All values below are estimates from a machine-learned model of what the named method would give, not calculations or measurements. Some random noise has been added.

The entry for N substituting for Si at the interface of VN (rock salt) on Si(110) (remark: an idealized interface) records the surrogate r2SCAN interfacial segregation energy as -2.21 eV.
Q: What is the surrogate r2SCAN interface segregation energy (lowest-energy interface site minus semiconductor bulk site) for the B_Si substitutional defect at the interface of VGe2 (CrSi2 type) on Si(110) (remark: an idealized interface)? A: -1.35 eV.
For substitutional Sb on the Ge site at the Ge(001) face beneath a layer of HfSi2 (remark: an idealized interface), the interfacial segregation energy at the surrogate r2SCAN level of theory is about -1.0 eV.
For the C-on-Ge substitution at the boundary between Ge(111) and a film of Al (fcc) (remark: an idealized interface), surrogate r2SCAN gives the bulk-to-interface segregation energy as about -1.67 eV.
As for one B atom in place of a host Si atom at the interface of Lu on SiGe(001) (remark: an idealized interface), the segregation energy (minimum dopant energy over interface sites minus its energy within the semiconductor) with surrogate r2SCAN comes out at about -0.10 eV.
With exchange and correlation described by surrogate r2SCAN, the segregation energy (energy change on moving the dopant from inside the semiconductor to its most stable interface site) for substitutional Sb located at the Si(110)/HfZn2 (relaxed from COD 7221109) boundary (remark: an idealized interface) is -1.30 eV.
Turning to Te at a site normally held by Si at the boundary between Si(001) and a film of ScRu (remark: an idealized interface), the surrogate r2SCAN interface segregation energy (referenced to the dopant inside the semiconductor, negative if the best interface site attracts it) amounts to -1.05 eV.
With the surrogate r2SCAN functional, the dopant segregation energy (positive if the dopant prefers the semiconductor interior to every interface site) for S on a host lattice site at the buried interface of CaSi-covered Si(110) (remark: an idealized interface) works out to -2.1 eV.
The table lists the surrogate r2SCAN interface segregation energy (referenced to the dopant inside the semiconductor, negative if the best interface site attracts it) for a substitutional P atom where Zr3Si2 meets Ge(111) (remark: an idealized interface) as -1.91 eV.
With surrogate r2SCAN, the interface segregation energy (referenced to the dopant inside the semiconductor, negative if the best interface site attracts it) for an interface between HfRh and Si(111) containing Al on a host lattice site (remark: an idealized interface) is -1.6 eV.
If surrogate r2SCAN is used for the Pd_i defect at the interface of SiGe(001) with an overlayer of Rh2Ge (Co2Si type) (remark: an idealized interface), the resulting best-site segregation energy is about -1.83 eV.
System: an extra Al atom between lattice sites at the interface of Si(001) with an overlayer of amorphous Y0.8Sr0.2O1.4 (remark: an idealized interface; a learned potential made the glass); functional: surrogate r2SCAN; segregation energy: about -1.87 eV.
Surrogate r2SCAN predicts the segregation energy (final minus initial energy as the dopant leaves the semiconductor interior for the best interface site) for an interface between Pt3Pb and Si(001) containing the Sc interstitial (remark: an idealized interface) to be -2.3 eV.
Evaluating the interface segregation energy (lowest-energy interface site minus semiconductor bulk site) for PtSn4 on Si(110) with the W interstitial at the interface (remark: an idealized interface) with surrogate r2SCAN gives -2.0 eV.
Method: surrogate r2SCAN; property: interface segregation energy (referenced to the dopant inside the semiconductor, negative if the best interface site attracts it); structure: the Sn_Si substitutional defect at the plane of contact between Cd (hcp) and Si(110) (remark: an idealized interface); value: -0.07 eV.
